# Neural-network predictions

cerium iridium oxide CeIrO4 [P2_1/c, No. 14]
functional: ML-r2SCAN+U
longitudinal wave speed cL: 5.45 km s⁻¹

Pd4NiGa2Al intermetallic [R-3m, No. 166]
functional: ML-DFT (r2SCAN)
longitudinal wave speed cL: 4.75 km s⁻¹

iron palladium germanide FePdGe6 [C2/m, No. 12]
functional: ML-DFT (r2SCAN)
longitudinal wave speed cL: 4.93 km s⁻¹

BaCa3Pd intermetallic [Pm-3m, No. 221]
functional: ML-DFT (r2SCAN)
longitudinal wave speed cL: 3.63 km s⁻¹

Ba4Nb3Ag2Ir3 intermetallic [P-3m1, No. 164]
functional: ML-r2SCAN+rVV10
longitudinal wave speed cL: 2.97 km s⁻¹

Sc3MoCo4 [C2]
functional: ML-DFT (r2SCAN)
longitudinal wave speed cL: 5.40 km s⁻¹

MnTcB2 [P21/m]
functional: ML-DFT (r2SCAN)
longitudinal wave speed cL: 8.00 km s⁻¹

Ta8Ni intermetallic [I4/mmm, No. 139]
functional: ML-DFT (r2SCAN)
longitudinal wave speed cL: 4.26 km s⁻¹

Cs2MgTiMo4O16 [P-1]
functional: ML-DFT (r2SCAN)
longitudinal wave speed cL: 3.49 km s⁻¹

ZnWTeO6 [P4_2nm, No. 102]
functional: ML-DFT (r2SCAN)
longitudinal wave speed cL: 4.92 km s⁻¹

calcium silver germanide Ca6Ag3Ge5 [Cm, No. 8]
functional: ML-DFT (r2SCAN)
longitudinal wave speed cL: 4.50 km s⁻¹

V3CuAl3Zn2 intermetallic [P2_1, No. 4]
functional: ML-DFT (r2SCAN)
longitudinal wave speed cL: 6.26 km s⁻¹

calcium titanium tin oxide CaTi5Sn6O23 [P3, No. 143]
functional: ML-DFT (r2SCAN)
longitudinal wave speed cL: 7.28 km s⁻¹

nickel fluoride NiF5 [C2/c, No. 15]
functional: ML-r2SCAN+rVV10
longitudinal wave speed cL: 3.59 km s⁻¹

MgHfTeO6 [P312, No. 149]
functional: ML-DFT (r2SCAN)
longitudinal wave speed cL: 5.64 km s⁻¹

AgBi2Te3Cl [I-4, No. 82]
functional: ML-r2SCAN+rVV10
longitudinal wave speed cL: 2.67 km s⁻¹